Rough figures, taken from calculations and perturbed at random

| compound | case | functional | remark | transition level below conduction band (+3/+1) [eV] |
|---|---|---|---|---|
| alpha-quartz silica | defect pair of F at an interstitial site and C incorporated on the O sublattice | approximate HSE | C_O–F_i(+3) can rearrange into a lower defect; C_O–F_i(+3) may not be converged; C_O–F_i can rearrange into a lower defect; the host may rearrange around C_O–F_i(+3) | 6.66 |